Surrogate-model predictions

Q: What does ML-predicted HSE06 give for an extra Cr atom between lattice sites next to substitutional Be on the C site in C in Fd-3m?
A: The binding energy associated with Be_C(-1) + Cr_i(+1) → Be_C–Cr_i(0) is 4.95 eV.

Task: estimate the surrogate HSE06 result for the Ti_Hf-W_Hf complex in polar orthorhombic HfO2 (remark: shallow levels aren't counted).
Answer: (-4/-5) level measured from the valence band maximum 5.6 eV

Task: estimate the ML-predicted HSE06 result for Be on Si's site next to interstitial O in α-quartz SiO2 in P3221.
Answer: binding energy associated with Be_Si(0) + O_i(+1) → Be_Si–O_i(+1) 2.81 eV

Task: estimate the ML-predicted HSE06 result for one Re atom in place of a host W atom and the Ga-on-W substitution on neighbouring sites in 2H-WS2 in P63/mmc.
Answer: pair binding energy (Ga_W(-1) + Re_W(+1) → Ga_W–Re_W(0)) 0.51 eV

Task: estimate the ML-estimated HSE06 result for P substituting for O paired with Zr in place of one Ga atom in β-Ga2O3 (remark: shallow levels aren't counted).
Answer: ε(+2/0) measured down from the conduction band edge 1.95 eV

Q: What does ML-r2SCAN give for Ba migration by the vacancy mechanism in In2O3 in Ia-3 (bixbyite, on In's site, paired with a vacancy of In, charge -4)?
A: The migration energy is 2.42 eV.

Task: estimate the ML-predicted HSE06 result for a Ga_Ge substitution next to a Mn_Ge substitution in diamond-cubic Ge.
Answer: Fermi-level-dependent binding energy at mid-gap 0.28 eV

Q: What does ML-estimated HSE06 give for O_int, q = +2 in wurtzite GaN?
A: The long-range migration barrier is 2.2 eV.

Q: What does surrogate HSE06 give for substitutional Sc on the Zn sublattice beside La substituting for Zn in zincite (ZnO)?
A: The binding energy (positive if they attract) (La_Zn(+1) + Sc_Zn(+1) → La_Zn–Sc_Zn(+2)) is -0.36 eV.

Q: What does ML-predicted HSE06 give for the nearest-neighbour configuration of substitutional Sr on the Ge site and the Cd-on-Ge substitution in rutile GeO2 in P42/mnm (remark: shallow levels aren't counted)?
A: The transition level above valence band (-3/-4) is 2.62 eV.

Q: What does surrogate HSE06 give for In at a Si site next to substitutional Pd on the Si sublattice in silicon?
A: The binding energy associated with In_Si(-1) + Pd_Si(0) → In_Si–Pd_Si(-1) is 0.59 eV.

Task: estimate the estimated HSE06 result for Fe on interstitial sites carrying total charge +1 in HfSiO4 (zircon-type).
Answer: activation energy for migration 0.45 eV

Task: estimate the surrogate HSE06 result for Sn on Ga's site next to interstitial C in zinc-blende GaSb.
Answer: stabilization energy of the pair in Sn_Ga(+1) + C_i(-2) → Sn_Ga–C_i(-1) 0.74 eV

Task: estimate the surrogate HSE06 result for a complex of Re on the Si sublattice and the Ta_Si substitutional defect at nearest-neighbour separation in β-Si3N4.
Answer: energy lowering upon pairing, Re_Si(-1) + Ta_Si(0) → Re_Si–Ta_Si(-1) 1.35 eV

Task: estimate the ML-HSE06 result for Be on Cu's site next to Na on Cu's site in Cu2O in Pn-3m (remark: shallow levels aren't counted).
Answer: 0/-1 thermodynamic level (from VBM) 2.01 eV

Q: What does ML-estimated HSE06 give for the Se_O-W_Y pair in bixbyite Y2O3 (remark: shallow levels aren't counted)?
A: The +5/+3 level relative to the VBM is 0.52 eV.

Task: estimate the ML-HSE06 result for the S_As-Ni_i pair in zinc-blende GaAs in F-43m.
Answer: pair binding energy at total charge +1 0.09 eV

Task: estimate the surrogate HSE06 result for Hf substituting for Mg paired with Sn substituting for Mg in MgO in Fm-3m.
Answer: charge-neutral pair binding energy 0.82 eV

Task: estimate the ML-HSE06 result for Fe on B's site next to S on N's site in c-BN.
Answer: binding energy (positive if they attract) (between neutral defects) 3.03 eV

Q: What does estimated HSE06 give for the -3 state of Mo_Zn with a neighbouring V_Zn in ZnSe (zinc-blende)?
A: The hopping barrier for long-range diffusion is 1.65 eV.

Q: What does ML-estimated r2SCAN meta-GGA give for interstitial vanadium diffusion in 4H-silicon carbide (+2 charge state)?
A: The migration barrier is 3.09 eV.

Q: What does ML-estimated HSE06 give for a complex of a single As atom replacing O and one Zn atom in place of a host Ti atom at nearest-neighbour separation in rutile TiO2?
A: The complex binding energy for total charge +3 is 1.54 eV.

Task: estimate the surrogate HSE06 result for Nb at a site normally held by Zn directly beside Ba at a site normally held by Zn in zinc-blende ZnS in F-43m.
Answer: neutral binding energy 0.13 eV

Task: estimate the estimated HSE06 result for Zn-site Si with an adjacent Zn vacancy [0] in ZnTe in F-43m (zinc-blende).
Answer: migration barrier 1.92 eV

Q: What does ML-predicted HSE06 give for the first-neighbour pair formed by a single Al vacancy and Be occupying one Al site in α-Al2O3?
A: The binding energy when E_F lies at the conduction band's bottom is -1.15 eV.

Task: estimate the ML-predicted HSE06 result for Cu on Zr's site next to Mn on Hf's site in HfZrO4 in Pc (an ordered alloy).
Answer: binding energy (positive if they attract) (Cu_Zr(-2) + Mn_Hf(0) → Cu_Zr–Mn_Hf(-2)) 0.46 eV

Task: estimate the estimated HSE06 result for one Cl atom in place of a host O atom adjacent to Nb at a site normally held by Zr in monoclinic ZrO2 in P21/c (remark: shallow levels aren't counted).
Answer: thermodynamic +4/+2 level above the valence band 0.39 eV

Q: What does ML-estimated HSE06 give for a single La atom replacing Al adjacent to Li occupying one Al site in wurtzite AlN in P63mc (remark: shallow levels aren't counted)?
A: The transition level above valence band (-1/-2) is 2.09 eV.

Task: estimate the surrogate HSE06 result for the nearest-neighbour configuration of the S-on-N substitution and the Cl_O substitutional defect in orthorhombic Si2N2O (remark: shallow levels aren't counted).
Answer: transition level above valence band (+2/0) 3.7 eV

Q: What does surrogate HSE06 give for interstitial N diffusion in LaAlO3 in R-3c (rhombohedral, charge -3)?
A: The migration barrier is 1.61 eV.

Q: What does estimated HSE06 give for an extra F atom between lattice sites and the Cr_i defect side by side in alpha-SnO in P4/nmm?
A: The complex binding energy with E_F at the valence band's top is 0.69 eV.

Task: estimate the ML-estimated HSE06 result for the nearest-neighbour pair of substitutional Pd on the Si site and substitutional C on the Si site in zinc-blende SiGe in F-43m (an ordered alloy).
Answer: binding energy (positive if they attract) (C_Si(0) + Pd_Si(-2) → C_Si–Pd_Si(-2)) 0.15 eV